ML estimates for possibly hypothetical materials (not calculations)

SrMoO6Ru [P-1]; ML-r²SCAN; m_e*: 7.7 m₀
Na3FeH2C2N13 [P-1]; ML-r2SCAN+rVV10; m_e*: 16.8 m₀
POCl3 [Pnma]; ML-r2SCAN+rVV10; m_e*: 1.53 m₀
CuCsCl2Br [Fmmm]; ML-r2SCAN+rVV10; m_e*: 1.58 m₀
BiSr4PCl2 [P2/m]; ML-r2SCAN+rVV10; m_e*: 0.40 m₀
Li3Ba2NaS5 [C2/m]; ML-r²SCAN; m_e*: 0.64 m₀
SnHfO4 [P3m1]; ML-r²SCAN; m_e*: 0.40 m₀
Pt2CdCaNaO6F [P212121]; ML-r²SCAN; m_e*: 1.65 m₀
Cs4NaLiSc2F12 [R32]; ML-r²SCAN; m_e*: 6.5 m₀
CrCaH5 [Pnma]; ML-r²SCAN; m_e*: 1.58 m₀
Y2AsN [Pnma]; ML-r2SCAN+rVV10; m_e*: 0.51 m₀
Ca2Ta2O7 [Cmcm]; ML-r²SCAN; m_e*: 0.93 m₀